Machine-learning estimates, not calculations

{"formula": "m-hafnium oxide", "case": "Cu in an interstitial position adjacent to Al on the Hf site (Cuᵢ–Al_Hf)", "xc": "ML-predicted DFT-HSE06", "remark": "shallow levels aren't counted", "transition level above valence band (0/-2) [eV]": 5.15}